Machine-learning estimates

Calculations on a Zn substitutional on In (Zn_In) in ordered In0.5Al0.5P (P-4m2, #115) with an ML model of the study of a defect (r²SCAN, against HSE06's band edges) (remark: further charges may be stable) yield a ΔEf of the defect at midgap under optimal growth conditions for its formation of -0.01 eV.
With ML-r²SCAN with HSE06 band edges, we obtain for the H interstitial (H_i) in BaZn2P2O8 (P21/c, #14) (in the growth that favours it most) (remark: further charges may be stable) a defect formation energy with EF halfway between the VBM and CBM of 1.04 eV.
Calculations on P on In's site in GaInP2 (P-4m2) (in the growth that favours it most) with ML-r²SCAN with HSE06 band edges (remark: further charges may be stable) yield a defect formation energy with EF halfway between the VBM and CBM of 1.71 eV.
With an ML model of the study of a defect (r²SCAN, against HSE06's band edges), we obtain for interstitial Cu in Ag3SbS4 (Pmn21) (remark: further charges may be stable) a ΔEf of the defect at midgap under optimal growth conditions for its formation of 0.67 eV.
With an ML model of the study of a defect (r²SCAN, against HSE06's band edges), we obtain for the H interstitial (H_i) in SnHf3O8 (I-42m, #121) (remark: further charges may be stable) a ΔEf of the defect at midgap under optimal growth conditions for its formation of 0.96 eV.
With an ML model of the study of a defect (r²SCAN+rVV10, against HSE06's band edges), we obtain for an O substitutional on S (O_S) in ordered GeSe0.25S0.75 (P-1, #2) (remark: further charges may be stable) a ΔEf of the defect at midgap under optimal growth conditions for its formation of 0.87 eV.
Calculations on a Na substitutional on Cd (Na_Cd) in InCdPS (R3m, #160) (in the growth that favours it most) with ML-r²SCAN+rVV10 with HSE06 band edges (remark: further charges may be stable) yield a defect formation energy with EF halfway between the VBM and CBM of 1.17 eV.
With ML-r²SCAN with HSE06 band edges, we obtain for the Cu interstitial (Cu_i) in antifluorite beryllium carbide (in the growth that favours it most) (remark: further charges may be stable) a defect formation energy with EF halfway between the VBM and CBM of 6.58 eV.